Q: What does ML-r2SCAN+rVV10 shifted to the HSE06 gap give for YRbSiO4 in P2_1/m?
A: The ν_d is 60.